Estimates for ideal, clean interfaces

monoclinic V2Se9(110) covered by hexagonal MoC(10-10) was studied in estimated r²SCAN+rVV10 (remark: this method failed a lab check: work of separation), where its work of interfacial separation equals 1.34 J/m².
R-3m CsICl2(11-20) on P63/mmc InSe(0001) was studied in estimated r²SCAN+rVV10, where its work of interfacial separation equals 0.19 J/m².
rhombohedral RbDyO2(10-11) covered by cubic FeCo(110) was studied in estimated r²SCAN+rVV10 (remark: this method failed a lab check: work of separation), where its work of interfacial separation equals 0.62 J/m².
Within estimated r²SCAN+rVV10, cubic CoAl2O4(110) covered by rhombohedral perovskite LaCuO3(10-14) (remark: this method failed a lab check: work of separation) is found to have a work of interfacial separation of 2.83 J/m².
Within estimated r²SCAN+rVV10, Sn(100) on Sn-ended Ti2SnC(0001) (211 MAX structure) (remark: this method has passed no lab check, and failed one on pairs that react) is found to have a work of separation (WoS) of 1.42 J/m².
Within estimated r²SCAN+rVV10, tetragonal Ti2N(210) covered by orthorhombic YSi(010) is found to have a work of interfacial separation of 2.4 J/m².
zinc-blende BN(110) covered by tetragonal PtS(100) was studied in estimated r²SCAN+rVV10, where its work of interfacial separation equals 1.19 J/m².
Within estimated r²SCAN+rVV10, orthorhombic Fe3Al2Si4(001) covered by hexagonal close-packed Os(0001) is found to have a work of interfacial separation of 4.37 J/m².
Within estimated r²SCAN+rVV10, FeB-type TiB(101) covered by body-centered cubic Nb(100) is found to have a work of interfacial separation of 4.65 J/m².
Within estimated r²SCAN+rVV10, pyrite-type PdAs2(110) covered by fcc Cu(111) is found to have a work of interfacial separation of 1.94 J/m².
orthorhombic BaPdS2(110) covered by tetragonal AgInS2(110) was studied in estimated r²SCAN+rVV10, where its work of interfacial separation equals 0.63 J/m².
Cmcm HfTe5(010) on R-3m RbYS2(11-20) was studied in estimated r²SCAN+rVV10 (remark: this method failed a lab check: work of separation), where its work of interfacial separation equals 0.32 J/m².